ML estimates for possibly hypothetical materials (not calculations):

Task: estimate the ML-DFT-r2SCAN result for EuCu$_2$In$_2$ intermetallic (C2/m).
Answer: Poisson ratio 0.334

Q: What does ML-DFT-r2SCAN give for Al$_4$Cu$_4$Ni$_6$Si$_2$Zn$_5$ (Amm2)?
A: The Poisson ratio is 0.318.